Estimates for ideal, clean interfaces

ML-r2SCAN+rVV10 run on Fm-3m ThSe(100) on P6/mmm LaCu2(10-11) finished: work of separation = 1.33 J/m2
ML-r2SCAN+rVV10 run on orthorhombic copper monotelluride (001)/tetragonal Hf3Ge2(110) interface finished: work of separation = 1.46 J/m2
ML-r2SCAN+rVV10 run on cubic MgAu(100)/tetragonal titanium trialuminide (001) interface finished: work of separation = 2.81 J/m2
ML-r2SCAN+rVV10 run on half-Heusler TmNiSb(100)/half-Heusler TaRuSb(110) interface finished: work of separation = 2.68 J/m2
ML-r2SCAN+rVV10 run on Pnma Pt3Ge2(101) on P63mc CdSe(11-20) (remark: this method failed a lab check: work of separation) finished: work of separation = 0.94 J/m2
ML-r2SCAN+rVV10 run on cubic copper niobium sulfide (110)/tetragonal InGaP2(112) [zincblende (110)] interface finished: work of separation = 0.89 J/m2
ML-r2SCAN+rVV10 run on bcc tungsten(111)/bcc potassium(111) interface finished: work of separation = 1.25 J/m2
ML-r2SCAN+rVV10 run on P6/mmm YGa2(10-11) on Pm-3m NiAl(110) finished: work of separation = 2.46 J/m2
ML-r2SCAN+rVV10 run on tetragonal Ta2Se(001)/ε-Cu15Si4(100) interface finished: work of separation = 0.79 J/m2
ML-r2SCAN+rVV10 run on orthorhombic tantalum(V) nitride (110)/titanium dioxide (112) [I4_1/amd] interface finished: work of separation = 1.31 J/m2
ML-r2SCAN+rVV10 run on B-terminated aluminium diboride-type scandium diboride (11−21)–nickel(001) interface (remark: this method has passed no lab check, and failed one on pairs that react) finished: work of separation = 4.89 J/m2
ML-r2SCAN+rVV10 run on orthorhombic cobalt monoboride (001)/α-V3S(101) interface finished: work of separation = 4.39 J/m2
ML-r2SCAN+rVV10 run on L10 NbIr(100)/trigonal tantalum hemicarbide (0001) interface finished: work of separation = 5.99 J/m2
ML-r2SCAN+rVV10 run on F-43m CdS(111)B on P-3m1 Li2CeP2(0001) finished: work of separation = 1.08 J/m2
ML-r2SCAN+rVV10 run on cubic iron(II,III) oxide (100)/NaCl-type ThGe(100) interface finished: work of separation = 2.05 J/m2
ML-r2SCAN+rVV10 run on Fm-3m InTe(100) on P63/mmc Pm(0001) finished: work of separation = 2.1 J/m2
ML-r2SCAN+rVV10 run on R32 Ni3S2(10-11) on Pm-3m TiIr3(100) finished: work of separation = 3.57 J/m2
ML-r2SCAN+rVV10 run on rhombohedral KErS2(10-14)/tetragonal Cs2HgO2(110) interface finished: work of separation = 0.53 J/m2
ML-r2SCAN+rVV10 run on cubic cesium lead fluoride (110)/β-YSF(0001) interface finished: work of separation = 0.83 J/m2
ML-r2SCAN+rVV10 run on cubic MgAg(111)/rhombohedral In6WO12(0001) interface (remark: this method failed a lab check: work of separation) finished: work of separation = 1.59 J/m2
ML-r2SCAN+rVV10 run on fcc copper(110)/oP10-CrB4(100) interface finished: work of separation = 3.71 J/m2
ML-r2SCAN+rVV10 run on hexagonal YGa2(11-20)/tetragonal Ba3In2O6(001) interface (remark: this method failed a lab check: work of separation) finished: work of separation = 1.35 J/m2
ML-r2SCAN+rVV10 run on hexagonal Mo2GaC(10-10)/hexagonal silicon nitride (11-20) interface (remark: this method failed a lab check: work of separation) finished: work of separation = 3.33 J/m2
ML-r2SCAN+rVV10 run on P-3m1 Pd3P2S8(0001) on P63/mmc Sc2O2S(0001) finished: work of separation = 0.16 J/m2